Compound & Symmetry & System & Functional & Remark & Result \\
\hline
amorphous Fe$_{46}$B$_{37}$Zr$_{14}$Cu$_{3}$ & - & - & ML-DFT-r2SCAN & a learned potential made the glass & energy of formation from the elements -0.1 eV/atom \\
BaSrAl2Bi2O8 & Cc & F on O's site & ML-DFT-HSE06 & further charges may be stable & trap level E$_{t}$ − E$_{v}$ (+/0) 3.6 eV \\
Si0.28125Ge0.71875/Zn0.875Cd0.125S0.0625Se0.9375 on Si0.0625Ge0.9375(110) & - & - & ML-HSE06 + SOC & this method failed a lab check & valence band lineup (first layer measured from the second layer) 1.3 eV \\
trigonal Ti$_{2}$Pt$_{6}$Sn & P$\bar{3}$m1 & (10$\bar{1}$0) surface & ML-DFT-r2SCAN & - & energy of adsorption of COOH (r²SCAN meta-GGA) -1.6 eV \\